Surrogate-model predictions

ML-predicted r2SCAN+rVV10 gives PrAlO₃(0001) covered by Ru(0001) (remark: this method failed a lab check: work of separation) a work of separation of 1.36 J/m².
ML-predicted r2SCAN+rVV10 predicts that Rb₂S₃(010) covered by AlB₂(0001) (remark: this method failed a lab check: work of separation) has a work of separation of 1.65 J/m².